| Crystal | Symmetry | Case | Functional | Remark | Result |
|---|---|---|---|---|---|
| hexagonal hafnium metal | #194 | Cr at infinite dilution | ML-DFT (r2SCAN) | - | heat of solution ΔH_sol from the pure element 0.82 eV |
| orthorhombic In1 S5 Sr2 Te1 | #36 | - | ML-r²SCAN+rVV10 | - | intraband plasma frequency 2.13 eV |
| amorphous Ge20Sb7Te73 | - | - | ML-r²SCAN+D3 | a learned potential made the glass | predicted band gap excluding tail states 0.91 eV |
| orthorhombic Gd2 Hf4 Pt1 Se11 | #38 | - | ML-r²SCAN+rVV10 | - | compression modulus 50.7 GPa |
| monoclinic Fe5 Mo3 O12 | #9 | - | ML-hybrid DFT (HSE06) | - | ε_∞ 6.45 |
| orthorhombic Au1 Cu1 S1 | #62 | Cl_S | ML-r²SCAN with HSE06 band edges | further charges may be stable | (0/-) defect level above the top of the valence band 1.07 eV |
| amorphous In37Te63 | - | - | ML-r²SCAN+rVV10 | a learned potential made the glass | formation energy per atom -0.28 eV per atom |
| trigonal Al1 In1 Te3 | #162 | at 300 K | ML-r²SCAN+rVV10 | - | κ_L (isotopically pure) 1.68 W/(m·K) |
| hexagonal Mg(0001) on top of cubic BaF2(110), fit 3 | - | - | ML-r²SCAN+rVV10 with HSE06 band edges | this method failed a lab check | electron barrier height 2.10 eV |
| In7AlSb8 | F-43m | interstitial Na | an ML model of the study of a defect (r²SCAN+rVV10, against HSE06's band edges) | further charges may be stable | defect formation enthalpy at mid-gap E_F under the growth conditions most favourable to the defect 0.35 eV |
| tetragonal Al2 Ir2 Ti3 | #139 | - | ML-DFT (r2SCAN) | - | shear modulus G 93 GPa |
| tetragonal K1 O4 Pd1 Rb2 | #119 | - | ML-DFT (r2SCAN) | - | hole effective mass m_h* 9.4 m₀ |
| tetragonal Cu2 Fe1 Pt1 | #119 | - | ML-DFT (r2SCAN) | - | E_f -0.14 eV per atom |
| β-In0.5Ga1.5O3/β-Al0.5Ga1.5O3 on β-Ga2O3(010) | - | - | an ML model of a dielectric-dependent hybrid with spin–orbit coupling | this method failed a lab check | conduction-band edge of the second layer above that of the first layer 0.97 eV |
| orthorhombic Ga1 P1 Se4 | #16 | - | ML-r²SCAN and r²SCAN+rVV10 | - | ε_∞ 5.48 |
| monoclinic Al1 As5 Ba5 Cd1 | #14 | - | ML-r²SCAN+rVV10 | - | effective mass of electrons 0.79 m₀ |
| orthorhombic GeSe(100) deposited on cubic Y2O3(110) | - | - | ML-r²SCAN+rVV10 with HSE06 band edges | - | valence-band edge of the film above that of the substrate 2.98 eV |
| orthorhombic Cd3 Mg1 S4 | #51 | - | ML-hybrid DFT (HSE06) | - | ε_∞ 4.74 |
| amorphous Si0.5Al0.5O0.949N0.534 | - | - | ML-DFT (r2SCAN) | a learned potential made the glass | formation energy per atom -2.27 eV per atom |
| NiAl(110)/single-layer arsenene junction | - | - | ML-r²SCAN+rVV10 | - | unrelaxed work of separation W_sep 1.11 J/m2 |
| triclinic Al7 O48 Re1 Y24 | #1 | - | ML-DFT (r2SCAN) | - | compression modulus 150 GPa |
| tetragonal As1 Ga1 Si6 | #123 | (111) face | ML-DFT (r2SCAN) | - | workfunction 4.68 eV |
| NbB on Ge(001) | - | - | ML-DFT (r2SCAN) | - | interface energy 1.64 J/m2 |
| monoclinic Hg1 Li1 O5 Pu1 | #15 | - | ML-hybrid DFT (HSE06) | - | predicted band gap 2.62 eV |